Predictions of a model fitted to DFT for materials that may not exist:

crystal & symmetry & system & method & remark & result \\
\hline
AuGe5 & P-1 & - & ML-r2SCAN & - & elastic anisotropy index Aᵁ 0.9 \\
triclinic GeSTe & P1, no. 1 & at a temperature of 300 K & ML-r2SCAN+rVV10 & - & median phonon group velocity (heat-carrying modes) 1.7 km/s \\
monoclinic Ge12H6O4S2 & P21/c, no. 14 & - & ML-r2SCAN+rVV10 shifted to the HSE06 gap & - & ideal PCE at 0.5 μm absorber thickness (direct transitions only) 18 % \\
Si58B30Nb12 glass & - & - & ML-r2SCAN & a learned potential made the glass & mean coordination number ⟨r⟩ 8 \\
CaSiSeO6 & P312 & - & ML-r2SCAN with spin–orbit coupling & - & r2SCAN-calculated gap including spin-orbit effects 3.8 eV \\
triclinic Li3Nb4O12 & P1, no. 1 & - & ML-r2SCAN & - & vm 4.0 km/s \\
monoclinic AgB2ClGe10H8 & C2/c, no. 15 & - & ML-r2SCAN+rVV10 & - & pressure coefficient of the band gap dE_g/dP -51 meV/GPa \\
LiPaTeO6 & C2/m & - & ML-DD-r2SCANH with spin-orbit coupling & - & DD-r²SCANH Eg(min. direct) − Eg(fundamental) 0.12 eV \\